Q: What does ML-r2SCAN with HSE06 band edges give for an iron atom occupying a scandium lattice site in scandium orthovanadate (ScVO4) in I41/amd (in the growth regime where the defect forms most readily) (remark: further charges may be stable)?
A: The formation energy with the Fermi level at midgap is 0.93 eV.

Q: What does ML-r2SCAN+rVV10 with HSE06 band edges give for an oxygen atom occupying a sulfur lattice site in Mg4 S1 Te3 in Pmn21 (in the growth regime where the defect forms most readily) (remark: further charges may be stable)?
A: The formation energy with the Fermi level at midgap is 1.24 eV.

Task: estimate the ML-r2SCAN with HSE06 band edges result for antisite indium on the mercury sublattice in Cu2 Hg3 In10 S20 in P2/c (in the growth regime where the defect forms most readily) (remark: further charges may be stable).
Answer: formation energy with the Fermi level at midgap -0.39 eV

Task: estimate the ML-r2SCAN with HSE06 band edges result for a nitrogen atom occupying a sulfur lattice site in Bi1 Ga2 S4 in P4/nnc (in the growth regime where the defect forms most readily) (remark: further charges may be stable).
Answer: formation energy with the Fermi level at midgap 1.97 eV

Task: estimate the ML-r2SCAN+rVV10 with HSE06 band edges result for a zirconium atom occupying an yttrium lattice site in Ca1 Cu1 Se2 Te1 Y1 in Cmcm (in the growth regime where the defect forms most readily) (remark: further charges may be stable).
Answer: formation energy with the Fermi level at midgap 0.78 eV

Task: estimate the ML model of the study of a defect (r2SCAN+rVV10, against HSE06's band edges) result for a chlorine interstitial in Au1 Cs1 Ga6 Se4 Te8 in P63mc (remark: further charges may be stable).
Answer: ΔHf of the defect at EF = E_VBM + Eg/2 in its most favorable growth limit 1.18 eV

Q: What does ML-r2SCAN with HSE06 band edges give for interstitial Ag in Hf3N4 in I-43d (in the growth that favours it most) (remark: further charges may be stable)?
A: The formation energy with the Fermi level at midgap is 6.99 eV.